Properties predicted by machine learning for possibly hypothetical materials (not simulated directly).

ML-r2SCAN run on amorphous Co61Fe23Y13B3 (remark: a learned potential made the glass) finished: mass density ρm = 7.50 g/cm3
ML-r2SCAN with HSE06's shift run on (TiO2)0.52(HfO2)0.26(ZrO2)0.22 glass (remark: a learned potential made the glass; this method failed a lab check) finished: estimated Tauc gap = 4.20 eV
ML-r2SCAN run on Hf4SiC2P (P-62m, #189) finished: average linear thermal expansion coefficient at 300 K = 6.7 10⁻⁶/K
ML-r2SCAN+rVV10 run on CuLi2SbSe4 (I-42m, #121), (103) slab finished: E_surf = 0.45 J m-2
ML-r2SCAN run on Al15Y6Ca2Ba6Si9 (C2/m, #12) finished: estimated band gap = 0.00 eV
ML-HSE06 run on Ir4Ni8Co2Hf (C2/m, #12) finished: estimated band gap = 0.00 eV
ML-r2SCAN run on (GeO2)0.772(SrO)0.169(Sc2O3)0.058 glass (remark: a learned potential made the glass) finished: formation energy = -2.41 eV per atom
ML-r2SCAN with HSE06 band edges run on Sc2Pt on SiGe(001) (remark: this method failed a lab check) finished: n-SBH = 0.30 eV